Provenance: each value below was estimated by a machine-learned model emulating the named method, and none was calculated or measured. Some random noise has been added.

The interface segregation energy (lowest-energy interface site minus semiconductor bulk site) for the Zr_i defect at the plane of contact between In (body-centred tetragonal) and Si (110) (remark: an idealized interface), according to surrogate r2SCAN, is about -2.0 eV.
Method: surrogate r2SCAN; property: segregation energy per dopant atom; structure: an interstitial Cu atom at the junction of Al₀.₇Ca₀.₃O₁.₃₅ and SiGe₃ (001) (remark: an idealized interface; a learned potential made the glass); value: -1.0 eV.
Applied to the N-on-Ge substitution at the interface between MnSi and Ge (100) (remark: an idealized interface), surrogate r2SCAN gives the segregation energy (best interface site versus semiconductor bulk, negative values favour pile-up) as -2.2 eV.
With exchange and correlation described by surrogate r2SCAN, the dopant segregation energy for the LaC₂ (relaxed from COD 4124622)/Si (100) interface with an interstitial Mn atom (remark: an idealized interface) is -1.96 eV.
In the surrogate r2SCAN description of substitutional Sn sitting between the Mo film and the SiGe (110) surface (remark: an idealized interface), the segregation energy (dopant energy at the best interface site minus that inside the semiconductor) is -0.4 eV.
For the Zr_i defect where Ga meets Ge (100) (remark: an idealized interface), the best-site segregation energy (interface minus semiconductor interior) expected from surrogate r2SCAN is about -3.2 eV.
Applied to an interstitial Li atom where Ir meets Si (111) (remark: an idealized interface), surrogate r2SCAN gives the segregation energy as about -1.3 eV.
Note that the surrogate r2SCAN segregation energy (final minus initial energy as the dopant leaves the semiconductor interior for the best interface site) for interstitial Pt placed at the La₀.₈Si₀.₂O₁.₆-on-Si (100) interface (remark: an idealized interface; a learned potential made the glass) is about -0.82 eV.
Next is an interface between V₅Si₃ (relaxed from COD 1539602) and SiGe (110) containing the Sc interstitial (remark: an idealized interface), where surrogate r2SCAN puts the dopant segregation energy (positive if the dopant prefers the semiconductor interior to every interface site) at -2.3 eV.
For a system consisting of an interstitial Co atom at the SnO₂/Si (100) interface (remark: an idealized interface; a learned potential made the glass), the surrogate r2SCAN interface segregation energy is -0.3 eV.
In this work, the interfacial dopant segregation energy for an interface between Ti₅Si₃ and SiGe (100) containing an interstitial vanadium atom (remark: an idealized interface) at the surrogate r2SCAN level is about -3.7 eV.
Our surrogate r2SCAN estimate of the dopant segregation energy for Hf₀.₇Al₀.₃O₁.₅₉N₀.₁₈ on SiGe (100) with Au at an interstitial site at the interface (remark: an idealized interface; a learned potential made the glass) is about -0.71 eV.
